{"compound": "NiHfO3", "space_group": "Pnma", "system": "evaluated at temperature T = 300 K", "method": "ML-r2SCAN+U", "lattice thermal conductivity in 100 nm grains [W/(m K)]": 4.05}
{"compound": "ErMgIn", "space_group": "P63/mmc", "method": "ML-DFT-r2SCAN", "density [g/cm³]": 7.00}
{"compound": "Zr2Co2Pb", "space_group": "P4/mbm", "method": "ML-DFT-r2SCAN", "highest plasma frequency [eV]": 3.17}
{"compound": "AgMg(110)/K-terminated cubic perovskite-structured KMgF3(001) interface", "method": "ML-r2SCAN+rVV10", "remark": "this method failed a lab check", "work of adhesion (at most twice the metal's surface energy) [J/m²]": 0.346}
{"compound": "Zr6RhGa2", "space_group": "P-62m", "method": "ML-DFT-r2SCAN", "rms Fermi velocity [×10⁵ m/s]": 3.02}
{"compound": "Ag4Rh", "space_group": "I4/m", "method": "ML-DFT-r2SCAN", "reflectance (450 nm) [%]": 57.1}
{"compound": "CaLu4O7", "space_group": "C2/c", "system": "evaluated at temperature T = 300 K", "method": "ML-DFT-r2SCAN", "median lifetime (heat carriers) [ps]": 17.1}
{"compound": "ordered Ga0.25Al0.75N", "space_group": "Pm", "system": "native Al interstitial (Al_{i})", "method": "ML-DFT-HSE06", "remark": "further charges may be stable", "transition level below conduction band (0/-1) [eV]": 0.76}
{"compound": "lanthanum trialuminide", "space_group": "Fm-3m", "method": "ML-DFT-r2SCAN", "hydrostatic bulk modulus [GPa]": 67}
{"compound": "HfPdGa", "space_group": "P63/mmc", "method": "ML-DFT-r2SCAN", "plasmonic quality −ε1/ε2 at 633 nm": 0.10}
{"compound": "Ca2PdScO6", "space_group": "P21/c", "method": "ML-DFT-r2SCAN", "zero point energy [meV/atom]": 61.3}
{"compound": "copper titanate", "space_group": "P4/mbm", "method": "ML-r2SCAN shifted to the HSE06 gap", "Abbe number": 12.6}